Note: every value here is a machine-learned estimate of the named method's result; none was calculated or measured. Some random noise has been added.

Estimated r²SCAN predicts the solute segregation energy (energy with the dopant at its preferred interface site less that with it in the semiconductor) for the La₀.₆Sc₀.₄O₁.₅/SiGe(001) interface with interstitial copper (remark: an idealized interface; a learned potential made the glass) to be -0.8 eV.
The estimated r2SCAN+rVV10 value of the impurity-modified work of separation for the Au(111)-on-rutile-type OsO₂(110) interface carrying 2.1e14 atoms/cm² of carbon (remark: this method has passed no lab check, and failed one on pairs that react) is about 1.1 J m⁻².
Estimated HSE predicts the total vacancy-dopant binding energy for a vacancy with one Te and two S on neighbouring lattice sites in diamond-cubic Ge (Fd-3m) (remark: all defects neutral) to be 6.7 eV.
With estimated HSE, the binding energy (energy cost of separating the pair) for neutral pair from neutral constituents for As on Al's site next to Cu on Al's site in theta-Al2O3 (C2/m) is 5.42 eV.
The estimated HSE result for the pairing energy (positive means attraction) for neutral defects of a nearest-neighbor Al(Si)–Zr(Si) pair in diamond cubic Si (Fd-3m) is 0.33 eV.
The minimum segregation energy (interface minus semiconductor interior, at the most favourable site) that estimated r²SCAN assigns to magnesium substituting for Si at the junction of NiSi₂ and SiGe(001) (remark: an idealized interface) is about -2.8 eV.
The estimated HSE functional places the defect-defect binding energy for the P_Mo substitutional defect with one niobium atom adsorbed on the sheet as its nearest neighbour in single-layer MoTe₂ (remark: all defects neutral) at 3.39 eV.
